Compound & Method & Interfacial energy γ [J/m²] \\
\hline
Sc5Si3 on Si(110), with segregated In & ML-r²SCAN & 0.7 \\
ErZn12 on Si(001), with segregated Li & ML-r²SCAN & 0.8 \\
TiH2 on InAlP2(001) & ML-r²SCAN & 0.6 \\
TiAl2 on AlGaAs2(001) & ML-r²SCAN & 0.9 \\